Rough figures, taken from calculations and perturbed at random

With approximate HSE06, we obtain for a nearest-neighbor pair of interstitial O and C replacing a N atom in β-Si3N4 in P63/m (remark: the host may rearrange around C_N–O_i(-3)) a thermodynamic -1/-3 level above the valence band of 4.18 eV.
With approximate HSE06, we obtain for Cu on Ga's site next to N on As's site in zinc-blende GaAs in F-43m a binding energy (positive if they attract) (Cu_Ga(-1) + N_As(0) → Cu_Ga–N_As(-1)) of -0.34 eV.
Calculations on sulfur substituting for silicon paired with tellurium on the silicon site in silicon with approximate HSE06 yield a transition level above valence band (+2/+1) of 0.87 eV.
Calculations on the Zr_Sc-V_O pair in cubic Sc2O3 in Ia-3 with approximate HSE06 yield a binding energy, neutral complex from neutral partners of 0.89 eV.
With approximate HSE06, we obtain for B on the C site paired with Sc at a Si site in 4H-SiC (remark: B_C–Sc_Si can rearrange into a lower defect) an energy lowering upon pairing, B_C(0) + Sc_Si(-1) → B_C–Sc_Si(-1) of 0.56 eV.
With approximate HSE06, we obtain for a complex of an In_Hf substitution and a Zr_Hf substitution in monoclinic HfO2 a complex binding energy with E_F at mid-gap of -0.14 eV.
Calculations on the Ge-on-Ga substitution next to the V_N defect in wurtzite GaN with approximate HSE06 yield a transition level above valence band (+2/+1) of 2.66 eV.
With approximate r2SCAN, we obtain for In(Mo) diffusing via V(Mo) in Mo (bcc) a migration enthalpy (in all three dimensions) of 1.71 eV.
Calculations on C on the P sublattice adjacent to C on the P sublattice in zinc-blende InP with approximate HSE06 yield a transition level above valence band (+2/-2) of 0.33 eV.
With approximate HSE06, we obtain for a vacant Si site next to a H_i interstitial in zinc-blende SiGe in F-43m (an ordered alloy) a charge-conserving binding energy for v_Si(0) + H_i(-1) → v_Si–H_i(-1) of 2.09 eV.
Calculations on the +4 state of the Ti interstitial in SnO2 (rutile) with approximate r2SCAN (remark: The lowest form's or the saddle's largest moves, in the smaller cell and then in HSE06, add up to over 0.8 Å, so HSE06's value is less sure) yield a migration energy (along [0 0 1]) of 1.13 eV.
With approximate HSE06, we obtain for aluminum on the zirconium site next to tungsten at a hafnium site in HfZrO4 in Pc (an ordered alloy) a binding energy of the pair in charge state +1 of 0.42 eV.
With approximate HSE06, we obtain for the nearest-neighbour configuration of Be substituting for C and one Mg atom in place of a host C atom in diamond a -1/-2 level, VBM-referenced of 2.35 eV.
With approximate r2SCAN, we obtain for Br in interstitial configuration with charge +1 in ZnSe in F-43m (zinc-blende) a rate-limiting migration barrier (in all three dimensions) of 0.79 eV.
With approximate HSE06, we obtain for a complex of Al substituting for Si and N substituting for O in zircon (ZrSiO4) (remark: Al_Si–N_O(+4) has rearranged away from the named sites) a +4/+3 charge-state transition energy above the VBM of 2.01 eV.
With approximate HSE06, we obtain for the Mg_In substitutional defect directly beside C occupying one O site in bixbyite In2O3 (remark: C_O–Mg_In(+3) has rearranged away from the named sites) a charge-neutral pair binding energy of 3.84 eV.
With approximate HSE06, we obtain for a nearest-neighbor pair of a vacancy on the Zn site and an In_Zn substitution in wurtzite ZnO a binding energy (positive if they attract) (In_Zn(+1) + v_Zn(-1) → In_Zn–v_Zn(0)) of 0.96 eV.
With approximate HSE06, we obtain for nitrogen at an oxygen site paired with a vacant aluminum site in α-Al2O3 (remark: N_O–v_Al(+2) can rearrange into a lower defect; N_O–v_Al can rearrange into a lower defect) a +4/+2 level, VBM-referenced of 0.84 eV.
Calculations on the interstitial Ta atom [+1] in ZnTe in F-43m (zinc-blende, unpaired electrons: 2) with approximate r2SCAN (remark: The search reached its limit of time before it had tried every likely hop, so a lower path is likelier than usual) yield an activation energy for migration (in all three dimensions) of 0.7 eV.
With approximate HSE06, we obtain for a vacant O site in cubic Y2O3 in Ia-3 (remark: at or just beyond a band edge in HSE06) a -1/-2 charge-state transition energy above the VBM of 5.65 eV.
Calculations on a chlorine atom occupying an oxygen site next to an oxygen vacancy in monoclinic ZrO2 with approximate HSE06 yield a transition level for -1/-2 relative to the VBM of 5.38 eV.
With approximate r2SCAN, we obtain for interstitial Au in charge state +1 in CaF2 (fluorite-type) a migration energy (in all three dimensions) of 0.6 eV.
With approximate r2SCAN, we obtain for Rh-site Ga with an adjacent Rh vacancy in fcc Rh a migration barrier (in all three dimensions) of 1.95 eV.
Calculations on Ge on Al's site next to interstitial N in wurtzite AlN in P63mc with approximate HSE06 (remark: the host may rearrange around Ge_Al–N_i(-4); Ge_Al–N_i(-4) may not be converged) yield a -2/-4 transition level relative to the CBM (downward) of 0.74 eV.